Estimated by a model fitted to DFT

P63/mmc Ti(10-11) on I4/mcm Ir3Si(001) by surrogate r²SCAN+rVV10 → separation work 6.53 J/m^2
WSi2(001)/CaO(100) stack by surrogate r²SCAN+rVV10 (remark: this method failed a lab check: work of separation) → separation work 0.83 J/m^2
LaInO3(100)–Au(111) interface by surrogate r²SCAN+rVV10 (remark: this method failed a lab check: a work of adhesion's change between two substrates) → ideal work of separation (W_sep) 0.94 J/m^2
CaS(100)/InOF(101) stack by surrogate r²SCAN+rVV10 → separation work 0.83 J/m^2
Fm-3m Al(100) on P21/m TiS3(001) by surrogate r²SCAN+rVV10 (remark: this method failed a lab check: work of separation) → separation work 0.76 J/m^2
P-3c1 Mg4Nb2O9(0001) on C2/m MnPS3(001) by surrogate r²SCAN+rVV10 → separation work 0.39 J/m^2
LiZn(111)/Ga(111) stack by surrogate r²SCAN+rVV10 → separation work 1.7 J/m^2
HoTl(110)/LuPd(110) stack by surrogate r²SCAN+rVV10 → separation work 2.11 J/m^2
Ge(110)/Bi2Te3(0001) stack by surrogate r²SCAN+rVV10 → separation work 0.38 J/m^2
P63/mmc Hf(10-11) on P-3m1 Tm2O2S(0001) by surrogate r²SCAN+rVV10 (remark: this method failed a lab check: work of separation) → separation work 2.83 J/m^2
YPtSb(110)/Ag2O(100) stack by surrogate r²SCAN+rVV10 → separation work 2.86 J/m^2
LaH2(110)/MoC(10-10) stack by surrogate r²SCAN+rVV10 → separation work 2.26 J/m^2
Mo3Te4(01-12)/hexagonal CdS(11-20) stack by surrogate r²SCAN+rVV10 (remark: this method failed a lab check: work of separation) → separation work 0.31 J/m^2
TmTl(110)/NiSi2(110) stack by surrogate r²SCAN+rVV10 → separation work 2.59 J/m^2
ErAs(100)/SiGe(110) stack by surrogate r²SCAN+rVV10 (remark: this method failed a lab check: work of separation) → separation work 1.19 J/m^2
MoB2(10-14)/HfTe5(010) stack by surrogate r²SCAN+rVV10 → separation work 0.9 J/m^2
GaSb(110)/CuAlS2(110) stack by surrogate r²SCAN+rVV10 → separation work 0.47 J/m^2
Fd-3m LiGa(111) on Pm-3n Nb3Te(111) by surrogate r²SCAN+rVV10 → separation work 2.45 J/m^2
tetragonal BaTiO3(100)/LaOF(100) stack by surrogate r²SCAN+rVV10 → separation work 2.04 J/m^2
CuSe2(001)/TiSi(210) stack by surrogate r²SCAN+rVV10 → separation work 1.9 J/m^2
Na3OCl(110)/Gd2Sn2O7(110) stack by surrogate r²SCAN+rVV10 → separation work 1.17 J/m^2
ScRh3(100)/ZnGeAs2(100) stack by surrogate r²SCAN+rVV10 (remark: this method failed a lab check: work of separation) → separation work 3.16 J/m^2
rutile-structured GeO2(110)–Ca(111) interface by surrogate r²SCAN+rVV10 (remark: this method failed a lab check: a work of adhesion's change between two substrates) → ideal work of separation (W_sep) 2.68 J/m^2
C2/c YNbO4(010) on Cmce BaB2Se6(001) by surrogate r²SCAN+rVV10 → separation work 0.32 J/m^2